Neural-network predictions for possibly hypothetical materials:

Compound	Theory	Shortest distance across [Å]
P-3m1 neodymium oxyselenide (0001) grown on Pbam lead zirconate (011)	ML-r²SCAN+rVV10	2.07